Machine-learning estimates, not calculations

compound; space group; case; functional; remark; result
4H-SiC; -; N dopant on a C site adjacent to a W dopant on a Si site (N_C–W_Si); ML-estimated HSE06 hybrid DFT; -; E_b for neutral pair from neutral constituents (isolated defects minus complex) 1.5 eV
cubic In2O3; -; Mg dopant on an In site adjacent to a S dopant on an O site (Mg_In–S_O); ML-predicted HSE06 hybrid DFT; -; E_b for Fermi level at the host's own trapped hole's level (isolated defects minus complex) 2.5 eV
ferroelectric orthorhombic HfO2; -; F dopant on an O site adjacent to a S dopant on an O site (F_O–S_O); surrogate HSE06 hybrid DFT; -; E_b for F_O^+1 + S_O^+4 ⇌ (F_O–S_O)^+5 (isolated defects minus complex) -0.44 eV
monoclinic ZrO2; P21/c; Mg on Zr's site next to Mn on Zr's site; estimated HSE06 hybrid DFT; -; E_b for Fermi level at the conduction band minimum (isolated defects minus complex) -0.69 eV
beta-Ga2O3; -; Hf dopant on a Ga site adjacent to a Nb dopant on a Ga site (Hf_Ga–Nb_Ga); surrogate HSE06 hybrid DFT; -; E_b for Hf_Ga^+1 + Nb_Ga^0 ⇌ (Hf_Ga–Nb_Ga)^+1 (isolated defects minus complex) 0.14 eV
zircon (ZrSiO4); -; Ga dopant on an O site adjacent to a N dopant on an O site (Ga_O–N_O); estimated HSE06 hybrid DFT; -; E_b for Ga_O^+5 + N_O^+1 ⇌ (Ga_O–N_O)^+6 (isolated defects minus complex) 0.18 eV
cubic BAs; -; Mo dopant on a B site adjacent to K in an interstitial position (Mo_B–K_i); surrogate HSE06 hybrid DFT; shallow levels aren't counted; charge-state transition level (+1/0) referenced to the VBM 1.66 eV
diamond-cubic Ge; Fd-3m, #227; Be–vacancy pair (Be_Ge–Vac_Ge); surrogate HSE06 hybrid DFT; shallow levels aren't counted; charge-state transition level (−2/−3) referenced to the VBM 0.63 eV
2H-MoS2; P63/mmc; Se on S's site next to Si on Mo's site; ML-HSE06 hybrid DFT; -; E_b for Fermi level at the valence band maximum (isolated defects minus complex) -0.02 eV
zinc-blende Si0.5Ge0.5; -; N dopant on a Si site adjacent to F in an interstitial position (N_Si–F_i), chemically ordered alloy; ML-estimated HSE06 hybrid DFT; shallow levels aren't counted; charge-state transition level (−1/−2) referenced to the VBM 0.99 eV
MgO; Fm-3m; In on Mg's site next to Nb on Mg's site; ML-estimated HSE06 hybrid DFT; shallow levels aren't counted; charge-state transition level (+4/+3) referenced to the VBM 2.1 eV
HfSiO4; I4_1/amd, #141; K dopant on a Si site adjacent to H in an interstitial position (K_Si–H_i); ML-estimated HSE06 hybrid DFT; -; E_b for neutral pair from neutral constituents (isolated defects minus complex) 6.37 eV
ordered Hf0.5Zr0.5O2; Pc, #7; B dopant on a Zr site adjacent to a Sc dopant on a Hf site (B_Zr–Sc_Hf), chemically ordered alloy; estimated HSE06 hybrid DFT; -; E_b for neutral pair from neutral constituents (isolated defects minus complex) 1.12 eV
wurtzite AlN; P63mc; Ga on N's site next to a vacancy of Al; ML-predicted HSE06 hybrid DFT; -; E_b for Ga_N^+3 + Vac_Al^+1 ⇌ (Ga_N–Vac_Al)^+4 (isolated defects minus complex) 7.05 eV
zinc-blende InP; F-43m, #216; Li dopant on an In site adjacent to an Y dopant on an In site (Li_In–Y_In); ML-predicted HSE06 hybrid DFT; -; E_b for neutral pair from neutral constituents (isolated defects minus complex) 0.19 eV
zinc-blende ZnSe; F-43m; Li on Zn's site next to Mo on Zn's site; ML-HSE06 hybrid DFT; shallow levels aren't counted; charge-state transition level (+1/0) referenced to the VBM 0.98 eV